According to ML-r²SCAN, MgNiGe (space group I4/mmm) has a lowest plasma frequency ω$_{p}$ of 4.50 eV.
At the ML-r²SCAN level, hexagonal TiPt$_{2}$Zn$_{3}$ (space group P6/mmm) shows a hyperbolic spectral bandwidth Δ(ħω) of 0.000 eV.